Estimates, from a fitted model

Columns: ML-estimated index of refraction; ML-estimated average atomic volume [Å³]
Ca2FeMoCO8 is 1.89 12.54
EuZnSbCl is 2.93 26.6
Ta2PbO6 (P-31m) is 2.34 13.74
Be3Al2Ge6O18 is 1.66 12.03
Sr0.04Zn0.96GeAs2 is 3.70 22.7
P0.9Sb1.1O3 is 1.94 15.89
PF3 is 1.33 17.53
Y0.03Gd0.97ScO3 is 2.10 12.58